Li2AlBS4 [Pc] was studied in ML-DFT-r2SCAN, where its CBM effective mass equals 0.80 m0.